# A fitted model's guesses for materials that may not exist (not calculations)

ML-r2SCAN meta-GGA predicts that TiSi31 (I-43m) (absolute temperature 300 K) has an isotopically pure lattice thermal conductivity of 33 W/(m K).

ML-r2SCAN meta-GGA gives AuAlS2 (P6_3/mmc) (absolute temperature 300 K) an isotopically pure lattice thermal conductivity of 18.2 W/(m K).

ML-r2SCAN meta-GGA predicts that BZT (barium zinc tantalate) (absolute temperature 300 K) has an isotopically pure lattice thermal conductivity of 4.6 W/(m K).

ML-r2SCAN meta-GGA gives CsNdTe2 (P6_3/mmc) a mean lattice thermal conductivity with one isotope of each element at 300 K by the Boltzmann equation in r2SCAN of 1.78 W/(m K).

ML-r2SCAN+rVV10 gives ZnCd4Se5 (P2_1/m) a mean lattice thermal conductivity with one isotope of each element at 300 K by the Boltzmann equation in r2SCAN of 2.70 W/(m K).

ML-r2SCAN meta-GGA gives Cs4Bi2O5 (Cmcm) (absolute temperature 300 K) an isotopically pure lattice thermal conductivity of 0.67 W/(m K).

ML-r2SCAN+rVV10 predicts that Ag2In2Te3S (R-3) (absolute temperature 300 K) has an isotopically pure lattice thermal conductivity of 0.61 W/(m K).

ML-r2SCAN meta-GGA predicts that MgCl2 (C2/m) (at 300 K) has an isotopically pure lattice thermal conductivity of 4.9 W/(m K).

ML-r2SCAN meta-GGA predicts that CsB3(SeO3)2F6 (P6_3mc) (absolute temperature 300 K) has an isotopically pure lattice thermal conductivity of 1.04 W/(m K).

ML-r2SCAN meta-GGA gives C4H8B8N2 (C2/c) (temperature: 300) a mean lattice thermal conductivity with one isotope of each element at 300 K by the Boltzmann equation in r2SCAN of 3.4 W/(m K).

ML-r2SCAN+rVV10 predicts that K3Ce3US8 (R-3m) (temperature: 300) has a mean lattice thermal conductivity with one isotope of each element at 300 K by the Boltzmann equation in r2SCAN of 2.44 W/(m K).

ML-r2SCAN+U predicts that CoCO3 (Pnma) (at 300 K) has an isotopically pure lattice thermal conductivity of 6.1 W/(m K).